Approximate values from a learned model.

Calculations on CaNiGeN (P4/nmm) with ML-r2SCAN meta-GGA yield a bulk elastic modulus of 111 GPa.